These calculated values have been blurred a little, so none is exact

| Formula | Symmetry | System | Functional | Result |
|---|---|---|---|---|
| monoclinic HfO2 | P21/c | Nb on Hf's site next to a vacancy of O | approximate DFT-HSE06 | association energy (isolated defects minus complex) for neutral defects 1.14 eV |
| 4H-silicon carbide | P63mc | P_Si-Ga_Si associate | approximate DFT-HSE06 | association energy (isolated defects minus complex) for (Ga_Si-P_Si)^0 from Ga_Si^-1 + P_Si^+1 0.68 eV |